Approximate values: calculated results with some random noise added.

The approximate r²SCAN+rVV10 number for the work of separation (WoS) of the Sr₃BiN(110) [Pm3̄m]/TiO₂(101) [I4₁/amd] interface is about 0.9 J m⁻².
The approximate DFT (r2SCAN) data give the upper limit of the migration energy for three-dimensional diffusion for Heᵢ migration in α-quartz O₂Si (P3₂21, q = 0) as 0.27 eV.
Note on Ga substituting for Ge in plane 1 at the interface of amorphous Ti₀.₃₃(Si,Ge)0.67 on Si₀.₅Ge₀.₅ (site 3, with 1 Ti, 2 Ge and 1 Si neighbors, sample 2): E_seg (bulk → site) with approximate r²SCAN (Ansatz, unrelaxed, k points: 2) is about -0.5 eV.
Q: What is the approximate DFT (r2SCAN) vacancy formation energy (E_vf) for aluminum-vacancy-assisted migration of aluminum-site tungsten in fcc Al (Fm3̄m)? A: 0.69 eV.
The approximate hybrid DFT (HSE06) E_seg (relative to bulk In₀.₅Ga₀.₅P) for Bi in place of As or P at the interface of In0.5Ga0.5P on GaAs(001) (1.56×10¹⁴ per cm²) is about -0.15 eV.
Next is a Σ13(510) grain boundary in Mo with S for its roomy atom, where approximate DFT (r2SCAN) puts the E_seg per defect at about -1.37 eV.
Approximate HSE06 + spin-orbit coupling puts the E_v(InAs₀.₅P₀.₅) - E_v(In₀.₅Al₀.₁₂₅Ga₀.₃₇₅As) for InAs0.5P0.5/In0.5Al0.125Ga0.375As on InP(001) at -0.10 eV.
Here the work of separation W_sep without relaxation for an Al₃Ti gate on amorphous Al₂O₃ (remark: a learned potential made the glass) is given by approximate DFT (r2SCAN) as about 1.8 J m⁻².
The value we adopt for the approximate r²SCAN+rVV10 with HSE06 band edges E_c(SnWO₄) - E_c(Zr₃GeO₈) of Zr₃GeO₈(101) [I4̄2m] with a SnWO₄(100) [Pnna] overlayer is about -1.65 eV.
Checked the approximate hybrid DFT (HSE06) (0/+) thermodynamic transition level below the conduction band edge for N on C's site next to S on C's site in 4H-SiC (P63mc) and got about -0.2 eV.
Going by approximate HSE06 + spin-orbit coupling, the E_v(Al₀.₈₇₅Ga₀.₁₂₅N) - E_v(Al₀.₀₆₂₅Ga₀.₉₃₇₅N) for the junction between Ga₀.₁₂₅Al₀.₈₇₅N and Ga₀.₉₃₇₅Al₀.₀₆₂₅N, strained to GaN (0001) (remark: this method failed a lab check: barrier for holes) should be -0.6 eV.
Our approximate hybrid DFT (HSE06) estimate of the pair binding energy for E_F = E_v + E_g/2 (energy released on pairing) for a substitutional aluminum impurity paired with a substitutional sulfur impurity in cubic diamond (C) is about 2.41 eV.
The approximate r²SCAN+rVV10 with HSE06 band edges result for the E_v(WSi₂N₄) - E_v(PbFI) of PbFI on WSi2N4 (remark: this method failed a lab check: barrier for holes) is about 1.06 eV.
In the approximate DFT (r2SCAN) description of P substituting for Ge or Si at the Si₀.₅Ge₀.₅/Si(110) heterointerface (0.6×10¹⁴ atoms/cm²) (remark: the alloy is an ordered stand-in), the energy change on moving the impurity from bulk silicon to the interface is about -0.05 eV.
Density functional theory with approximate DFT (r2SCAN) puts the (2+/3+) thermodynamic transition level above the valence band edge for Ge on Si's site next to Si on N's site in β-Si3N4 (P63/m) (remark: Ge_Si–Si_N can rearrange into a lower defect) at 0.47 eV.
For a fluorine-for-oxygen substitution paired with a tin-for-hafnium substitution in monoclinic HfO₂, we find the approximate hybrid DFT (HSE06) pair binding energy for Fermi level at the host's own trapped hole's level (energy released on pairing) to be 0.18 eV.
Within the approximate HSE06 + spin-orbit coupling approximation, the electron barrier height shift for S for Ge in plane 1 (site 4, with 2 Ti and 3 Ge as neighbours) at a contact of amorphous Ti0.50Ge0.50 on Ge, sample 3 takes the value about -0.4 eV.
